Rough figures, taken from calculations and perturbed at random.

The predicted hole injection barrier for the InTe (110) (Fm-3m)/Ca2Nb2O7 (110) (Fd-3m) interface (remark: this method failed a lab check: a barrier's change between two metals on one substrate), using approximate r2SCAN+rVV10 with HSE06 band edges, is 2.99 eV.
With the approximate r2SCAN with HSE06 band edges functional, the hole injection barrier for a Rh2P/InAlAs2 (001) Schottky junction (remark: this method failed its lab check) works out to 0.68 eV.
The approximate r2SCAN+rVV10 with HSE06 band edges prediction for the hole injection barrier of the ZrSi2 (001) (Cmcm)/Si3Ge (112) (P-4m2) [diamond structure (110)] interface (remark: this method failed a lab check: a barrier's change between two metals on one substrate) is about 0.79 eV.
The approximate r2SCAN with HSE06 band edges result for the hole injection barrier of YZn on GaN(10-10) (remark: this method failed its lab check) is about 2.8 eV.
Applied to the W (110)/Bi2Te3 monolayer contact (remark: the sheet didn't stay whole; this method failed a lab check: a barrier's change between two contacts, against spectra), approximate r2SCAN+rVV10 with HSE06 band edges gives the hole injection barrier as about 0.72 eV.
In the case of crystalline IrTc on amorphous Al2O3 (remark: a learned potential made the glass; doubtful), the hole injection barrier from approximate r2SCAN with HSE06 band edges is 3.72 eV.
The short answer is that the approximate r2SCAN with HSE06 band edges hole injection barrier for a LaC2/InAlAs2 (110) Schottky junction (remark: this method failed its lab check) is about 0.59 eV.
For the hole injection barrier for LaSi on InAlAs2(110) (remark: this method failed a lab check: a barrier's change between two contacts on one III–V crystal; this method failed a lab check: a barrier's change between two nitrides or other such compounds on Si or Ge), the approximate r2SCAN with HSE06 band edges value is 1.07 eV.
For a VPt3/3C-SiC (001) Schottky junction (remark: this method failed its lab check), the approximate r2SCAN with HSE06 band edges hole injection barrier is 1.80 eV.
Approximate r2SCAN+rVV10 with HSE06 band edges puts the hole injection barrier for the ScAl3 (110) (Pm-3m)/AlGaAs2 (100) (P-4m2) [zincblende (110)] interface (remark: this method failed a lab check: a barrier's change between two metals on one substrate) at about 0.85 eV.
Property: hole injection barrier; system: Pm-3m ScRh3(110) on Pnma GdGaO3(001) (remark: this method failed a lab check: a barrier's change between two metals on one substrate; 4f levels left out); approximate r2SCAN+rVV10 with HSE06 band edges value: about 3.25 eV.
With exchange and correlation described by approximate r2SCAN+rVV10 with HSE06 band edges, the hole injection barrier for Fm-3m Ag(111) on Pnma GeSe(100) (remark: this method failed a lab check: a barrier's change between two metals on one substrate) is 0.38 eV.
As for an ErSb/BeTe (001) Schottky junction (remark: this method failed a lab check: a barrier's change between two contacts on one III–V crystal; this method failed a lab check: a barrier's change between two nitrides or other such compounds on Si or Ge; 4f levels left out), the hole injection barrier with approximate r2SCAN with HSE06 band edges comes out at about 0.31 eV.
The short answer is that the approximate r2SCAN with HSE06 band edges hole injection barrier for a Zr5Si3/GaP (001) Schottky junction (remark: this method failed a lab check: a barrier's change between two contacts on one III–V crystal; this method failed a lab check: a barrier's change between two nitrides or other such compounds on Si or Ge) is about 1.52 eV.
The approximate r2SCAN with HSE06 band edges prediction for the hole injection barrier of a Nb3Ge/Ge (110) Schottky junction is -0.31 eV.
The approximate r2SCAN with HSE06 band edges functional places the hole injection barrier for crystalline Mo on top of amorphous HfO2, with 2 O/nm² at the interface (remark: a learned potential made the glass; doubtful) at about 3.61 eV.
The approximate r2SCAN with HSE06 band edges prediction for the hole injection barrier of a NbPt2/α-Ga2O3 (0001) Schottky junction (remark: this method failed its lab check) is 3.48 eV.
